Estimates, from a fitted model

# ML-estimated fundamental gap [eV]; ML-estimated optical dielectric constant; ML-estimated bulk modulus K [GPa]; ML-estimated melting point [K]; ML-estimated volume per atom V₀ [Å³]
CaCeCuS3 1.9, 6.2, 61, 1600, 21.6
K5ClO6 4.1, 2.26, 31.3, 850, 17.75
K2.7Rb0.3Ta2AsSe11 1.6, 6.0, 18.9, 900, 28.0
Ba2As0.78Bi1.22Se5 1.1, 10.2, 37.8, 1200, 30.4
Ba0.2Sr0.8O 4.9, 3.56, 88, 2400, 17.84
Mo18Fe5O28 0.8, 8.0, 185, 1600, 11.22
CuBSe2 3.0, 7.7, 99, 1200, 16.96
K2SiS3 (potassium metathiosilicate) 3.7, 3.41, 19.8, 970, 27.0